Estimated by a model fitted to DFT

- θ-alumina, diffusion of Al-site As via Al vacancies, singly negative: surrogate r2SCAN migration barrier 3.28 eV
- magnesium oxide, pair made of Sc at the Mg position and Y at the Mg position: surrogate HSE06 (remark: shallow levels aren't counted) (0/−1) defect level above the top of the valence band 6.43 eV
- cubic diamond (carbon), pair made of substitutional Al and interstitial N: ML-HSE06 association energy (isolated defects minus complex) for (Al_C–N_i)^{-2} formed from Al_C^{-1} + N_i^{-1} -0.14 eV
- cubic yttrium oxide (space group Ia-3), pair made of P at the O position and interstitial Cl: surrogate HSE06 (remark: shallow levels aren't counted) (+4/+2) defect level above the top of the valence band 2.14 eV
- ordered zinc-blende GeSi, Cr_i diffusion, doubly positive: ML-estimated r2SCAN migration barrier 0.73 eV
- ZrSiO4 (space group I41/amd), Ba on Zr's site next to Y on Zr's site: surrogate HSE06 (remark: shallow levels aren't counted) (−1/−2) defect level above the top of the valence band 1.81 eV
- monoclinic hafnium oxide, B_i diffusion, singly negative: ML-predicted HSE06 migration barrier 1.71 eV
- β-silicon nitride, pair made of O at the N position and Zn at the Si position: ML-HSE06 association energy (isolated defects minus complex) for (O_N–Zn_Si)^{-1} formed from O_N^{+1} + Zn_Si^{-2} 2.38 eV
- monoclinic HZO (space group Pc), pair made of C at the O position and Sr at the Hf position, ordered alloy: ML-predicted HSE06 (remark: shallow levels aren't counted) (+2/0) defect level above the top of the valence band 3.18 eV
- wurtzite beryllium oxide (space group P6_3mc), pair made of K at the Be position and a Be-site vacancy: ML-predicted HSE06 (remark: shallow levels aren't counted) (+2/+1) defect level above the top of the valence band 0.38 eV
- tetragonal tin monoxide, interstitial vanadium diffusion, doubly positive: ML-predicted r2SCAN migration barrier 0.92 eV
- monoclinic zirconia, pair made of Ba at the Zr position and interstitial N: estimated HSE06 association energy (isolated defects minus complex) for Fermi level at the host's own trapped hole's level 0.38 eV
- α-quartz germanium dioxide, Fe_i diffusion, singly positive: ML-HSE06 migration barrier 0.13 eV
- germanium, pair made of substitutional In and substitutional Na: estimated HSE06 association energy (isolated defects minus complex) for (In_Ge–Na_Ge)^{+1} formed from In_Ge^{-1} + Na_Ge^{+1} + h⁺ 1.12 eV
- silicon, pair made of interstitial Fe and a Si interstitial: ML-estimated HSE06 (remark: shallow levels aren't counted) (0/−1) defect level above the top of the valence band 1.1 eV
- beta-gallium oxide (space group C2/m), pair made of P at the Ga position and interstitial Cu: ML-estimated HSE06 association energy (isolated defects minus complex) for (P_Ga–Cu_i)^{-1} formed from P_Ga^{0} + Cu_i^{-1} 1.06 eV
- cubic indium oxide, pair made of Hf at the In position and Sr at the In position: estimated HSE06 (remark: shallow levels aren't counted) (+1/0) defect level above the top of the valence band 0.34 eV
- Sc2O3 (space group Ia-3), Br migration by the interstitial mechanism, bixbyite, charge +1: ML-HSE06 migration barrier 1.62 eV
- cubic boron nitride (space group F-43m), pair made of interstitial Be and interstitial H: ML-HSE06 (remark: shallow levels aren't counted) (+3/+1) defect level above the top of the valence band 1.68 eV
- monoclinic IGZO (space group P2/m), pair made of Fe at the Zn position and an O interstitial, ordered alloy: surrogate HSE06 (remark: shallow levels aren't counted) (0/−1) defect level above the top of the valence band 2.49 eV
- gallium nitride, pair made of a N-site vacancy and interstitial Be: ML-HSE06 association energy (isolated defects minus complex) for (V_N–Be_i)^{+1} formed from V_N^{-1} + Be_i^{+2} 2.68 eV
- indium phosphide, N_i diffusion, singly negative: ML-r2SCAN migration barrier 1.52 eV
- cubic BAs (space group F-43m), Be on B's site next to Ga on B's site: estimated HSE06 association energy (isolated defects minus complex) for (Be_B–Ga_B)^{-1} formed from Be_B^{-1} + Ga_B^{0} -0.03 eV
- 2H-WSe2 (space group P63/mmc), Ag on W's site next to interstitial vanadium (V, which isn't a vacancy): ML-HSE06 association energy (isolated defects minus complex) for (Ag_W–vanadium_i)^{0} formed from Ag_W^{-2} + vanadium_i^{+2} 2.05 eV